SiO<sub>2</sub>/HfO<sub>2</sub> (amorphous, oxide dipole layer with Ta/V = 75/25) by ML-DFT (r2SCAN) (remark: a learned potential made the glass; this method failed a lab check; the HfO2 is largely crystalline) → V<sub>th</sub> shift -0.29 V
AlGa<sub>3</sub>Mg<sub>4</sub> in I4/mcm by ML-DFT (r2SCAN) → free-carrier plasma frequency 5.2 eV
NiZn<sub>2</sub>SbN<sub>6</sub> in C2/c by ML-r²SCAN+U (remark: without LO-TO splitting) → highest phonon wavenumber at q = 0 (without LO–TO splitting) 1462 cm-1
hexagonal Mg(10-10) deposited on cubic MgS(100) by ML-r²SCAN+rVV10 with HSE06 band edges (remark: this method failed a lab check) → Schottky barrier Φ<sub>n</sub> 1.0 eV